| crystal | space group | method | plasmonic quality factor −ε1/ε2 at 633 nm |
|---|---|---|---|
| HfMnAl5 | P4/mmm | ML-r²SCAN | 0.1 |
| LaV2Co2Ge4Rh5 | Amm2 | ML-r²SCAN | 0.0 |
| Ca7LaAl24Pd12 | P-62m | ML-r²SCAN | 0.4 |
| La4Au2Zn5 | P2/m | ML-r²SCAN | 0.7 |
| V4MoSb4 | I4/m | ML-r²SCAN | 0.0 |
| HoPdZn | P-62m | ML-r²SCAN | 0.6 |
| MnPdPtGa | I-4m2 | ML-r²SCAN | 0.1 |
| YHf2Zn | Immm | ML-r²SCAN | 0.0 |